Machine-learning estimates, not calculations

When Si substituting for O beside F substituting for O in monoclinic HfO2 is calculated with estimated HSE06, the binding energy (positive if they attract) (F_O(+1) + Si_O(+2) → F_O–Si_O(+3)) is -0.07 eV.